Estimated by a model fitted to DFT

We ran ML-estimated r2SCAN+rVV10 on LaCu₂(101̄1) deposited on RbHoSe₂(0001) (remark: this method failed a lab check: work of separation) and found that its work of separation is 0.35 J/m².

We ran ML-estimated r2SCAN+rVV10 on Ag(100) deposited on KLaO₂(101̄4) (remark: this method failed a lab check: work of separation) and found that its work of separation is 0.6 J/m².